formula; space group; case; method; remark; result
IrMnAlO4; #91; -; ML-r2SCAN+U; -; electron effective mass m* 2.8 m_0
SrHf0.25Ge0.75O3/AgNbO3 heterojunction (substrate: Ba0.5Sr0.5Sn0.25Ge0.75O3(001)); -; -; an ML model of a dielectric-dependent hybrid with spin–orbit coupling; this method failed a lab check; conduction-band edge of AgNbO3 above that of SrHf0.25Ge0.75O3 -1.53 eV
CsTlAg2I4; P4/mcc; neutral I vacancy, I-rich; ML-r2SCAN+rVV10; -; formation energy E_f 2.39 eV
AlAs/Zn0.5625Cd0.4375S0.6875Se0.3125 heterojunction (substrate: GaAs(110)); -; -; ML-HSE06 with spin–orbit coupling; this method failed a lab check; valence-band edge of AlAs above that of Zn0.5625Cd0.4375S0.6875Se0.3125 0.87 eV
amorphous AsSbTeSe (atomic ratio As:Sb:Te:Se = 18:12:61:9); -; -; ML-r2SCAN+D3; a learned potential made the glass; formation energy E_f 0.06 eV atom⁻¹
Al0.875Ga0.125Sb/AlAs0.125Sb0.875 on InAs0.375P0.625(001); -; -; ML-HSE06 with spin–orbit coupling; this method failed a lab check; conduction-band edge of AlAs0.125Sb0.875 above that of Al0.875Ga0.125Sb 0.00 eV
Pnna BiTaO4(110) on P3221 SiO2(01-11), fit 2; -; -; ML-r2SCAN+rVV10; this method failed a lab check; W_sep 2.07 J/m2
SnIr2O6; Pnnm; (120) surface; ML-r²SCAN; -; E_vac − E_F 5.86 eV